Estimated by a model fitted to DFT

cubic V3Sb (110) grown on monoclinic ZnWO4 (010) was studied in estimated r²SCAN+rVV10 (remark: this method failed a lab check: work of separation), where its interface separation energy equals 2.4 J/m2.
orthorhombic TiB (210) grown on cubic CaS (100) was studied in estimated r²SCAN+rVV10 (remark: this method failed a lab check: work of separation), where its interface separation energy equals 1.2 J/m2.
cubic ScB12 (111) grown on trigonal CaMg2N2 (0001) was studied in estimated r²SCAN+rVV10 (remark: this method failed a lab check: work of separation), where its interface separation energy equals 2.3 J/m2.
TaN (10-10) (P-62m) grown on rhombohedral Ba3V2O8 (01-12) was studied in estimated r²SCAN+rVV10 (remark: this method failed a lab check: work of separation), where its interface separation energy equals 1.3 J/m2.
Within estimated r²SCAN+rVV10, P42/mnm MoO2(101) on R-3c Cr2O3(0001) (remark: this method failed a lab check: work of separation) is found to have an interface separation energy of 1.7 J/m2.
hexagonal Zr (0001) grown on tetragonal ZnGeAs2 (100) was studied in estimated r²SCAN+rVV10 (remark: this method failed a lab check: work of separation), where its interface separation energy equals 2.9 J/m2.
hexagonal TiSe (10-10) grown on cubic LaAlO3 (100) was studied in estimated r²SCAN+rVV10 (remark: this method failed a lab check: work of separation), where its interface separation energy equals 1.4 J/m2.
Within estimated r²SCAN+rVV10, R3m GeTe(11-20) on Pm-3m BaZrO3(110) is found to have an interface separation energy of 1 J/m2.
Within estimated r²SCAN+rVV10, orthorhombic CoGe2 (201) grown on tetragonal Zr3Te (110) is found to have an interface separation energy of 4.7 J/m2.
Within estimated r²SCAN+rVV10, I4/mmm In(101) on I4/mcm Zr2Si(101) is found to have an interface separation energy of 2.3 J/m2.
Within estimated r²SCAN+rVV10, TaN (11-20) (P-6m2) grown on cubic SmRh (111) is found to have an interface separation energy of 3.7 J/m2.
Within estimated r²SCAN+rVV10, P63/mmc NbSe2(0001) on P63/mmc Nb4AlC3(0001) is found to have an interface separation energy of 2.5 J/m2.
Within estimated r²SCAN+rVV10, Fd-3m LuRh2(110) on Fm-3m ZrB12(110) is found to have an interface separation energy of 5 J/m2.
C2/m Al2O3(100) on Pnma SnSe(100) was studied in estimated r²SCAN+rVV10, where its interface separation energy equals 0.3 J/m2.
Within estimated r²SCAN+rVV10, Pm-3m LaSn3(100) on P-4m2 AlInP2(112) [zincblende (110)] (remark: this method failed a lab check: work of separation) is found to have an interface separation energy of 1.1 J/m2.
tetragonal TaNi2 (112) grown on cubic CuI (110) was studied in estimated r²SCAN+rVV10 (remark: this method failed a lab check: work of separation), where its interface separation energy equals 1.8 J/m2.
Within estimated r²SCAN+rVV10, orthorhombic ScGe2 (021) grown on cubic GaAs (110) (remark: this method failed a lab check: work of separation) is found to have an interface separation energy of 1.4 J/m2.
rhombohedral LaCuO3 (11-20) grown on orthorhombic ZrGeTe4 (010) was studied in estimated r²SCAN+rVV10 (remark: this method failed a lab check: work of separation), where its interface separation energy equals 0.5 J/m2.
Pm-3m HoHg(111) on F-43m YPtSb(110) was studied in estimated r²SCAN+rVV10 (remark: this method failed a lab check: work of separation), where its interface separation energy equals 2.2 J/m2.
Within estimated r²SCAN+rVV10, cubic ZrRu (110) grown on monoclinic In2Ge2O7 (110) (remark: this method failed a lab check: work of separation) is found to have an interface separation energy of 2.9 J/m2.
Within estimated r²SCAN+rVV10, rhombohedral SrZrN2 (10-14) grown on SiO2 (001) (P41212) is found to have an interface separation energy of 2.7 J/m2.
orthorhombic CuSe2 (101) grown on orthorhombic PtGe2 (010) was studied in estimated r²SCAN+rVV10, where its interface separation energy equals 1.2 J/m2.
Within estimated r²SCAN+rVV10, hexagonal Sm (0001) grown on orthorhombic Mg2PN3 (100) (remark: this method failed a lab check: work of separation) is found to have an interface separation energy of 1.5 J/m2.
rhombohedral Pt2Te3 (0001) grown on trigonal InSiTe3 (0001) was studied in estimated r²SCAN+rVV10 (remark: this method failed a lab check: work of separation), where its interface separation energy equals 0.4 J/m2.
orthorhombic SrHfO3 (101) grown on orthorhombic BaTiO3 (100) was studied in estimated r²SCAN+rVV10, where its interface separation energy equals 3.1 J/m2.
Pmmn Ag3Sn(001) on I4/m Nb5Te4(110) was studied in estimated r²SCAN+rVV10, where its interface separation energy equals 0.9 J/m2.
Within estimated r²SCAN+rVV10, Fm-3m TiN(100) on I4/mmm TiGa3(001) is found to have an interface separation energy of 1.8 J/m2.
orthorhombic Mo2C (111) grown on cubic TiC (100) was studied in estimated r²SCAN+rVV10, where its interface separation energy equals 3.7 J/m2.
Within estimated r²SCAN+rVV10, Pna21 ZnSiN2(100) on P-3m1 MgAl2C2(10-11) is found to have an interface separation energy of 1.5 J/m2.
cubic Li3Sb (100) grown on cubic CdTe (100) was studied in estimated r²SCAN+rVV10, where its interface separation energy equals 1.5 J/m2.
Within estimated r²SCAN+rVV10, cubic LaS (100) grown on cubic Nb (100) is found to have an interface separation energy of 1.9 J/m2.
Pm-3m TbMg(110) on F-43m BAs(110) was studied in estimated r²SCAN+rVV10 (remark: this method failed a lab check: work of separation), where its interface separation energy equals 2.3 J/m2.